crystal, symmetry, theory, average interband contribution to Im(ε) in the 800–2500 nm range
YIrAl₄, "Cmcm, #63", ML-r²SCAN, 38.6
Np₄Ag₆As₅Rh₆, "Cm, #8", ML-r²SCAN, 30.6